Machine-learning estimates, not calculations

According to ML-predicted HSE06, Hf on Al's site next to interstitial Cl in zinc-blende AlAs (space group F-43m) (remark: shallow levels aren't counted) has a transition level above valence band (+2/0) of 0.79 eV.
According to estimated HSE06, the B_Si-Cr_i pair in SiGe, ordered as zinc blende (the real alloy is random) (remark: shallow levels aren't counted) has a (+1/0) level measured from the valence band maximum of 0.42 eV.
According to ML-estimated HSE06, Fe in place of one La atom next to an Y_La substitution in hexagonal La2O3 has a binding energy (positive if they attract) (Fermi level at mid-gap) of 0.09 eV.
According to ML-predicted HSE06, substitutional Nb on the Zn site adjacent to B occupying one Zn site in zinc-blende ZnS (space group F-43m) (remark: shallow levels aren't counted) has a transition level for +1/0 relative to the VBM of 2.56 eV.